# Learned estimates of DFT results for real and hypothetical materials (not calculations)

Calculations on ZrO2 covered by Ti3Re with ML-DFT (r2SCAN) (remark: a learned potential made the glass) yield a unrelaxed work of separation of 4.2 J/m².

With ML-DFT (r2SCAN), we obtain for ZrO2 covered by crystalline Mo3TaC4, interfacial oxygen 2 nm⁻² (remark: a learned potential made the glass) a unrelaxed work of separation of 3.3 J/m².